compound; space group; case; theory; four-phonon scattering as a percentage of all scattering of heat-carrying phonons
In4Al2S9; P21; at 300 K; ML-r2SCAN+rVV10; 11.9
Ba2CaTb6O12; Fddd; at 300 K; ML-r2SCAN meta-GGA; 8.7
NiWTe; C2; T = 300 K; ML-r2SCAN meta-GGA; 2.64
CuZn2(AsO4)2; R3m; at 300 K; ML-r2SCAN meta-GGA; 15.9
CaGeRuO5; C2/c; at 300 K; ML-r2SCAN meta-GGA; 11.1
W2InCuO8; C2/c; T = 300 K; ML-r2SCAN meta-GGA; 9.1
ZrCoLa2O6; Pc; T = 300 K; ML-r2SCAN+U; 6.9
K2MnH5; P4/mmm; at 300 K; ML-r2SCAN meta-GGA; 12.0
RhFeF6; R-3; T = 300 K; ML-r2SCAN meta-GGA; 6.8
AlBa3O3NH2; Cmce; T = 300 K; ML-r2SCAN meta-GGA; 13.9
SnCa3O5; P63mc; T = 300 K; ML-r2SCAN meta-GGA; 7.1
CaLu2Mg3Te2O12; C2/c; at 300 K; ML-r2SCAN meta-GGA; 6.2
SrVO6As; P21/c; T = 300 K; ML-r2SCAN meta-GGA; 9.0
MnTiF6; R-3; at 300 K; ML-r2SCAN+U; 22.7
Y5U2O12; Pmn21; at 300 K; ML-r2SCAN+U; 3.72
Nb2LiNaSe4; P-3m1; T = 300 K; ML-r2SCAN meta-GGA; 8.0
TlSeCl; P63mc; T = 300 K; ML-r2SCAN+rVV10; 23.1
thallium(I) orthovanadate; P42/m; T = 300 K; ML-r2SCAN meta-GGA; 24.5
AuIrMgRbF12; P-1; T = 300 K; ML-r2SCAN meta-GGA; 21.8
AlScCSe; R-3m; T = 300 K; ML-r2SCAN meta-GGA; 3.61
Mn3O2F4; P42/mnm; T = 300 K; ML-r2SCAN+U; 9.0
VCr2O5; I41/amd; T = 300 K; ML-r2SCAN+U; 5.8
SrAlB3O7; Cm; at 300 K; ML-r2SCAN meta-GGA; 5.75
InZnAgSe3; P21; T = 300 K; ML-r2SCAN+rVV10; 29.1